Values estimated by a neural network for known or invented materials

When GaBO3 in Pnma, #62 is calculated with ML-PBE0, the high-frequency relative permittivity is 3.3.